amorphous In2O3–SnO2–Al2O3–ZnO (35.8 mol% In2O3, 34.3 mol% SnO2, 13.4 mol% Al2O3, 16.4 mol% ZnO) was studied in ML-r2SCAN meta-GGA (remark: a learned potential made the glass), where its static k value equals 14.4. amorphous P59Si41 oxide was studied in ML-r2SCAN meta-GGA (remark: a learned potential made the glass), where its static k value equals 4.51. Within ML-r2SCAN meta-GGA, amorphous Hf55Al26Ni10Y9 oxynitride with 43% N (remark: a learned potential made the glass) is found to have a static k value of 19.5. Within ML-r2SCAN meta-GGA, Se0.56Te0.28Ge0.16 glass (remark: a learned potential made the glass) is found to have a static k value of 13.8. Nb0.49H0.21C0.18N0.12 glass (ρ = 2.044 g/cm³) was studied in ML-r2SCAN meta-GGA (remark: a learned potential made the glass), where its static k value equals 15.7. Si0.5La0.29Zr0.21O1.86 glass was studied in ML-r2SCAN meta-GGA (remark: a learned potential made the glass), where its static k value equals 12.8. Si0.43B0.39Zr0.18O1.8 glass was studied in ML-r2SCAN meta-GGA (remark: a learned potential made the glass), where its static k value equals 5.55. Si0.68Ge0.21Te0.11 glass was studied in ML-r2SCAN meta-GGA (remark: a learned potential made the glass), where its static k value equals 16.5. Within ML-r2SCAN meta-GGA, In0.37Sn0.34Ga0.25Zn0.04O1.65 glass (remark: a learned potential made the glass) is found to have a static k value of 14.7. amorphous Hf47Al23Ti21Sr9 oxide was studied in ML-r2SCAN meta-GGA (remark: a learned potential made the glass), where its static k value equals 17.3. S0.52Ti0.28Sb0.2 glass was studied in ML-r2SCAN meta-GGA (remark: a learned potential made the glass), where its static k value equals 26.3. Within ML-r2SCAN meta-GGA, amorphous Ti81Hf19 oxynitride with 50% N (remark: a learned potential made the glass) is found to have a static k value of 34.4.